Estimates, from a fitted model

ML-estimated formation enthalpy [eV/atom]:
I₃N | 0.35
PtI2 | -0.16
AgAsCO | -0.16
Ag₂RbClO | -0.95
Ce2Cl6O19 | -0.73
MnCl₂SeO₅ | -0.97
Pb₂Ni [No. 180] | -0.01
Al₅Na₃Sr₂F₂₂ | -3.83
PdZnBe₂S₄ | -0.94
bromine monochloride | -0.12
IFeSi | -0.25
Ni₂Sb | -0.23
LaInO2 | -2.63
NaDyF4 | -4.00
Re₁₀Si₆C | -0.23
P₃Sc | -0.82